Neural-network predictions for materials that may not exist (not first-principles results).

We ran ML-r²SCAN on the (10-10) Rh2Mo12Mn9Ti2Y surface (space group P63mc) and found that its surface formation energy is 2.35 J/m2.
We ran ML-r2SCAN+rVV10 on Cd(0001) on a W2C(111) (ζ-Fe2N structure) substrate (remark: this method failed a lab check) and found that its separation work is 2.19 J/m2.
We ran ML-r2SCAN+rVV10 on Gd4PbSe3 (space group I4/mmm) and found that its Drude plasma energy ħΩ_p is 3.51 eV.
When MnGeSb (space group Fmmm) is calculated with ML-HSE, the predicted energy gap is 0.00 eV.
We ran ML-r2SCAN+rVV10 with HSE06 band edges on P4/mmm TiAlN2(001) [rock salt (100)] on Fm-3m RbCl(100) (remark: this method failed a lab check) and found that its electron barrier height is 0.35 eV.
When CrRu5 (space group Cm) is calculated with ML-GGA-PBEsol, the predicted energy gap is 0.00 eV.
When GaAsP (81.25% P)/InGaP (56.25% In), coherently strained to (001)-oriented GaAs is calculated with ML-HSE06 + spin-orbit coupling (remark: this method failed a lab check), the conduction band offset ΔE_c (positive if lower in the first layer) is 0.00 eV.
We ran ML-r2SCAN with hybrid band edges on an a-Y0.7Hf0.3O1.41N0.16/GaN gate stack (remark: a learned potential made the glass; this method failed a lab check) and found that its conduction band discontinuity (insulator minus the semiconductor) is 1.45 eV.
When the (001) PdSc4Te surface (space group Pnma) is calculated with an ML model of the study of adsorption in HSE06+D4 (starting from r2SCAN's structures), the H* adsorption energy ΔE_ads (hybrid DFT, HSE06+D4) is -1.39 eV.
We ran ML-r²SCAN on the (11-20) surface of Y2Ir3Cu (space group R3m) and found that its surface formation energy is 1.93 J/m2.
When the neutral Pt vacancy in GdSiGePt2 (space group P-6m2) (μ_Pt at the Pt-rich limit) is calculated with ML-r²SCAN, the E_f is 1.87 eV.
When Zr2HfSb2 (space group P4/mbm) is calculated with ML-r²SCAN, the elastic shear modulus is 57 GPa.
We ran ML-r2SCAN+rVV10 on non-crystalline 50.6ZrO2–20.5Nb2O5–28.9SiO2 (mol%) (remark: a learned potential made the glass) and found that its formation energy E_f is -3.18 eV per atom.
When Ni and La on each other's sites in Ni3La4O6F6 (space group I-43m) (charge: 0) is calculated with ML-r2SCAN+U, the antisite pair formation energy (nearby sites) is 3.45 eV.
When In0.6875Ga0.3125As0.5625P0.4375/AlAsSb (37.5% Sb), coherently strained to (001)-oriented InP is calculated with ML-HSE06 + spin-orbit coupling (remark: this method failed a lab check), the valence band offset ΔE_v (positive if lower in the second layer) is -0.08 eV.
We ran ML-r²SCAN on an amorphous SiO2/HfO2 gate stack with 50% Be–50% Sn oxide dipole layer (remark: a learned potential made the glass; this method failed a lab check; the HfO2 is largely crystalline) and found that its ΔV_th is 0.024 V.
When Gd2GaCrO6 (space group R3) is calculated with ML-r2SCAN+U, the valence-band hole effective mass is 4.5 mₑ.
When SiGe (90.625% Ge)/Si0.28125Ge0.59375Sn0.125, coherently strained to (001)-oriented Si0.25Ge0.75 is calculated with ML-HSE06 + spin-orbit coupling (remark: this method failed a lab check), the valence band offset ΔE_v (positive if lower in the second layer) is -0.09 eV.
We ran ML-r²SCAN on the (100) InNi5Y12 surface (space group Immm) and found that its surface formation energy is 1.14 J/m2.
When Y2CoMnO6 (space group P21/c) is calculated with ML-r2SCAN+U, the m_e* is 2.38 mₑ.
When non-crystalline Ge33In21Sb36S10 is calculated with ML-r2SCAN+rVV10 (remark: a learned potential made the glass), the ρ is 5.76 g/cm3.
We ran ML-r2SCAN, without spin-orbit coupling, over all directions on CuLa3O5 (space group P63/mmc) and found that its m_e* is 1.15 mₑ.
When SiGe(110) with a TaSi2 overlayer is calculated with ML-r2SCAN with HSE06 band edges (remark: this method failed a lab check), the electron barrier height is 0.68 eV.
We ran ML-r²SCAN on CdSe(0001) with an YGa2 overlayer and found that its interface energy E_int is -0.70 J/m2.